crystal; space group; case; functional; remark; result
amorphous Zr33Ta34Ti20Nb13 oxide; -; -; ML-DFT-r2SCAN; a learned potential made the glass; static dielectric constant 22.3
PtCoO2(01-12)/KrF2(101) Schottky contact; -; -; ML-r2SCAN+rVV10 with HSE06 band edges; this method failed a lab check; electron barrier 0.91 eV
La15Ni8Te4Se; #49; -; ML-DFT-r2SCAN; -; estimated band gap 0.00 eV
Te0.57As0.3Si0.13 glass; -; -; an ML model of a learned potential; -; density 4.93 g/cm³
Mg3N2 (magnesium nitride); #122; -; ML-DFT-HSE06; -; estimated band gap 2.55 eV
Pd(111) on LiGaO2(100) (β-NaFeO2 structure); -; -; ML-r2SCAN+rVV10 with HSE06 band edges; -; electron barrier 2.28 eV
Ag2SnTeS2; #44; nitrogen-for-sulfur substitution (NS); ML-DD-RSH-CAM; further charges may be stable; transition level above valence band (+1/0) 0.29 eV
Na2MgMnF6; #146; -; ML-r2SCAN+U; -; mean electron effective mass 0.55 m_e